Machine-learning estimates, not calculations

Crystal  Symmetry  System  Method  Binding energy (positive if they attract) (Ti_Hf(+1) + Li_i(+1) → Ti_Hf–Li_i(+2)) [eV]
HfO2  Pca2_1  Ti_Hf–Li_i complex  ML-HSE06  0.33